Approximate values from a learned model for known or invented materials:

When N on S's site in AsS2 [C2] (in the growth that favours it most) is calculated with ML-r2SCAN+rVV10 with HSE06 band edges (remark: further charges may be stable), the midgap formation energy is 3.0 eV.

When Ca4TeSe3 [R3m] is calculated with ML-r2SCAN, the effective mass (holes) is 2.4 m_0.

When Ca3Si6Ni2Ru [P2221] is calculated with ML-r2SCAN, the heat of formation is -0.6 eV atom⁻¹.

We ran ML-r2SCAN, quasi-harmonic to first order on Ag5Au3S4 [P1, triclinic] and found that its mean linear thermal expansion coefficient at room temperature from r2SCAN is 15 ×10⁻⁶ K⁻¹.

When Si–La–O–N glass (30.7 at.% Si, 7.2 at.% La, 41.6 at.% O and 20.5 at.% N) is calculated with ML-r2SCAN (remark: a learned potential made the glass), the ε_s is 9.

When Ca on Y's site in YWN3 [C2/c] (in the growth that favours it most) is calculated with ML-r2SCAN with HSE06 band edges (remark: further charges may be stable), the midgap formation energy is 1.3 eV.

When Ca5P9(120) [Fdd2, orthorhombic] is calculated with ML-r2SCAN, the surface energy σ is 0.7 J/m^2.

We ran ML-r2SCAN on Ta3Ag on amorphous Al2O3 (remark: a learned potential made the glass) and found that its ideal work of separation with unrelaxed surfaces is 1.5 J/m^2.

We ran ML-HSE06 with spin–orbit coupling on Al0.9375Ga0.0625N/In0.375Ga0.625N on GaN(0001) (remark: this method failed a lab check) and found that its barrier height for electrons going from Al0.9375Ga0.0625N to In0.375Ga0.625N is -1.6 eV.

We ran ML-r2SCAN on Zn5IrCo6 [Immm, orthorhombic] and found that its estimated band gap is 0.0 eV.

We ran ML-r2SCAN+rVV10 on amorphous Si71Sr29 oxynitride with 42% N (remark: a learned potential made the glass) and found that its mass per unit volume is 3.3 g/cm^3.

When GaAsSeS glass (atomic ratio Ga:As:Se:S = 10:52:9:29) is calculated with an ML model of a learned potential, the density (d) is 3.9 g/cm^3.